Approximate values from a learned model for materials that may not exist (not calculations).

| Compound | Symmetry | Case | Theory | Remark | Result |
|---|---|---|---|---|---|
| Ga₀.₈H₀.₂ glass (mass density 2.707 g cm⁻³) | - | - | ML-r2SCAN+rVV10 | a learned potential made the glass | formation energy relative to the pure elements 0.21 eV per atom |
| BiLiBr₄(201) slab | #12 | - | ML-r²SCAN | - | γ_surf 0.08 J m-2 |
| MnCuY₂O₅ | #6 | - | ML-r2SCAN+U | - | predicted band gap 0.85 eV |
| Sc₀.₄₂Y₀.₃₁Si₀.₂₇O₁.₆₃₅ glass | - | - | an ML model of a learned potential | - | specific mass 3.95 g/cc |
| Cu₂La₂CaO₆ | #139 | calcium–lanthanum anti-site defect pair, charge: 0 | ML-r²SCAN | - | formation energy of a close antisite pair 0.58 eV |
| SbVO₅(100) slab | #62 | - | ML-r2SCAN+rVV10 | - | ionization potential (IP) 8.82 eV |
| TcSi₃ on an amorphous HfO₂ substrate | - | - | ML-r²SCAN | a learned potential made the glass; this method failed a lab check | EWF 3.85 eV |
| MgAs₂Cl₁₂ | #2 | - | ML-r2SCAN+U+rVV10 | without LO-TO splitting | highest phonon wavenumber at q = 0 (without LO–TO splitting) 419 cm⁻¹ |
| As₂Se₅ | #2 | Va_Se | ML-HSE | further charges may be stable | ε(0/-) − Ev 1.56 eV |
| amorphous Mg89Al11 oxide | - | - | ML-r2SCAN+rVV10 | a learned potential made the glass | formation energy relative to the pure elements -2.88 eV per atom |
| amorphous SiO₂/HfO₂ stack with an oxide layer whose cations are 50% beryllium and 50% tantalum at a combined areal density of 10.9×10¹⁴ cm⁻² | - | - | ML-r²SCAN | a learned potential made the glass; this method failed a lab check; the HfO2 is largely crystalline | ΔVth 0.017 V |
| Co₃NiN₂(100) slab | #1 | - | ML-r²SCAN | - | vacuum work function 4.87 eV |